Every entry in this file is a machine-learned estimate of what the listed functional would return, not a calculated or measured result. Some random noise has been added.

Going by ML-estimated r2SCAN+rVV10, the work of separation after relaxation for Ta (110) on ZrO2-ended BaZrO3 (001) with H at 1 monolayer coverage where the two meet (remark: this method failed a lab check: a work of adhesion's change between two substrates) should be 0.90 J/m^2.
Q: What is the ML-estimated r2SCAN+rVV10 relaxed interfacial work of separation for a layer of Sc (0001) on a substrate of B-ended HfB2 (0001) with 6.7 H atoms per square nanometre sandwiched between them (remark: this method has passed no lab check, and failed one on pairs that react)? A: 7.1 J/m^2.
For an interstitial Cl atom bound to a dopant-vacancy complex of composition Te4V in diamond-cubic germanium, ML-estimated DFT-HSE06 gives the trap binding energy (last interstitial only, all species neutral, positive if trapped) as about 0.8 eV.
As for an O–Ni defect pair (O_{i}–Ni_{Ge}) in α-germanium, the binding energy of the complex for neutral pair from neutral constituents (positive = bound) with ML-estimated DFT-HSE06 comes out at about 0.5 eV.
For Ge containing a single Au interstitial attached to a vacant site bordered by two As in substitutional positions, the sequential binding energy (energy with which the preformed neutral cluster holds one further neutral interstitial) expected from ML-estimated DFT-HSE06 is 4.0 eV.
For reference, the ML-estimated DFT-r2SCAN interface segregation energy (referenced to the dopant inside the semiconductor, negative if the best interface site attracts it) for an interstitial Co atom placed at the V3Sn-on-Si (111) interface (remark: an idealized interface) is -2.3 eV.
Density functional theory with ML-estimated DFT-HSE06 puts the overall cluster binding energy (all species neutral, positive when more stable than the fully separated parts) for a dopant-vacancy complex of composition BAsV in diamond cubic Si (Fd-3m) at 2.28 eV.
For a system consisting of a layer of V (110) on a substrate of NiSi2 (110) with 9.8e14 C atoms per square centimetre sandwiched between them (remark: not checked against measurements), the ML-estimated DFT-r2SCAN relaxed separation work (lower of the values for leaving the impurity on the film or on the substrate) is 2.7 J/m^2.
This section concerns TiN (001) on ThO2 (110) with B at a coverage of 1/3 ML trapped beneath the film (remark: this method failed a lab check: a work of adhesion's change between two substrates), whose relaxed interfacial work of separation in ML-estimated r2SCAN+rVV10 is 1.2 J/m^2.
With ML-estimated DFT-HSE06, the defect-pair binding energy (all species neutral, positive for attraction) for one Ta atom adsorbed on the sheet in the first coordination shell of one Ag atom adsorbed on the sheet in ML MoS2 is about 1.1 eV.
Note that the ML-estimated DFT-HSE06 pair binding energy for neutral defects (positive if bound) for a defect pair of a Sc-on-Si substitution and a Zn-on-Si substitution in zinc-blende SiGe (F-43m, chemically ordered alloy) is about 0.3 eV.
We consider As on O's site next to As on Zr's site in monoclinic ZrO2 (P21/c), for which the ML-estimated DFT-HSE06 pairing energy for neutral defects (positive means attraction) is 4.2 eV.
For the Cr interstitial located at the Si (111)/HfN boundary (remark: an idealized interface), the segregation energy (energy change on moving the dopant from inside the semiconductor to its most stable interface site) at the ML-estimated DFT-r2SCAN level of theory is -0.9 eV.
The best-site segregation energy that ML-estimated DFT-r2SCAN assigns to a single N interstitial at the Si (111) face beneath a layer of Hf5Si3 (remark: an idealized interface) is about -2.24 eV.
The ML-estimated DFT-HSE06 data give the interstitial detachment energy (cost of moving the added interstitial far from the cluster, all species neutral) for a single Zn2V defect in diamond-cubic Ge (Fd-3m) with Au at an interstitial site attached as 4.4 eV.
For an interstitial Zn atom paired with an interstitial Ta atom in zinc-blende gallium phosphide (F-43m), the ML-estimated DFT-HSE06 binding energy of the complex (energy released on pairing) for neutral pair from neutral constituents is 0.5 eV.
The interfacial segregation energy that ML-estimated DFT-r2SCAN assigns to a-Ga0.9Al0.1O1.5 on Si (001) with S on a host lattice site at the interface (remark: an idealized interface; a learned potential made the glass) is about -1.5 eV.
